ML estimates for materials that may not exist (not first-principles results)

[ML-r2SCAN+rVV10] Pt (110)/1L PbI2 junction: unrelaxed work of separation = 1.36 J/m²
[ML-r2SCAN+rVV10] 1T-TaSe2/1L SnO junction: unrelaxed work of separation = 0.24 J/m²
[ML-r2SCAN+rVV10] Os (0001)/1L GeS junction: unrelaxed work of separation = 2.40 J/m²
[ML-r2SCAN+rVV10] monolayer PtSe2 on Au(110): unrelaxed work of separation = 0.95 J/m²
[ML-r2SCAN+rVV10] monolayer Bi2Te3 on Bi(01-12): unrelaxed work of separation = 0.35 J/m²
[ML-r2SCAN+rVV10] Ir (110)/1L arsenene junction: unrelaxed work of separation = 3.41 J/m²
[ML-r2SCAN+rVV10] VTe2/1L PdS2 junction: unrelaxed work of separation = 0.29 J/m²
[ML-r2SCAN+rVV10] Al (100)/1L phosphorene junction: unrelaxed work of separation = 0.70 J/m²